Surrogate-model predictions

Calculations on calcium orthostannate (010) on top of yttrium oxyfluoride (0001) with estimated r2SCAN+rVV10 yield a work of separation of 0.94 J m⁻².

With estimated r2SCAN+rVV10, we obtain for F-43m GaN(110) on P212121 BeO2H2(001) a work of separation of 1.96 J m⁻².

Calculations on zirconium monotelluride (10-10) on top of trinickel silicide (110) with estimated r2SCAN+rVV10 yield a work of separation of 1.98 J m⁻².

Calculations on CuAu(101) in contact with gallium oxide (100) (β-gallia type) with estimated r2SCAN+rVV10 (remark: this method failed a lab check: a work of adhesion's change between two substrates) yield a work of separation of 0.81 J m⁻².

With estimated r2SCAN+rVV10, we obtain for cubic cadmium selenide (100) on top of zinc telluride (100) a work of separation of 1.41 J m⁻².

Calculations on titanium diselenide (0001) on top of sodium oxide (111) with estimated r2SCAN+rVV10 (remark: this method failed a lab check: work of separation) yield a work of separation of 0.42 J m⁻².

With estimated r2SCAN+rVV10, we obtain for iron palladium (101) on top of pentatungsten trisilicide (110) a work of separation of 3.9 J m⁻².

With estimated r2SCAN+rVV10, we obtain for dysprosium oxide (110) on top of strontium fluoride (111) a work of separation of 1.05 J m⁻².

Calculations on magnesium selenide (100) on top of cadmium cyanamide (01-12) with estimated r2SCAN+rVV10 yield a work of separation of 0.47 J m⁻².

With estimated r2SCAN+rVV10, we obtain for Pm-3m LiTl(110) on Fm-3m Au(111) a work of separation of 1.9 J m⁻².

Calculations on P-4m2 Si3Ge(112) [diamond structure (110)] on C2/m AlNbO4(20-1) with estimated r2SCAN+rVV10 yield a work of separation of 0.8 J m⁻².

Calculations on dysprosium dihydride (110) on top of scandium trialuminide (110) with estimated r2SCAN+rVV10 yield a work of separation of 1.58 J m⁻².

Calculations on ZrRh3(111) on top of mercuric fluoride (100) with estimated r2SCAN+rVV10 (remark: this method failed a lab check: work of separation) yield a work of separation of 3.13 J m⁻².

Calculations on pentamolybdenum trisilicide (100) on top of TaNi2(001) with estimated r2SCAN+rVV10 yield a work of separation of 4.78 J m⁻².

With estimated r2SCAN+rVV10, we obtain for RbSmSe2(10-14) on top of RbLaO2(0001) a work of separation of 0.25 J m⁻².

With estimated r2SCAN+rVV10, we obtain for silver gallium selenide (101) on top of zinc indium telluride (100) a work of separation of 0.48 J m⁻².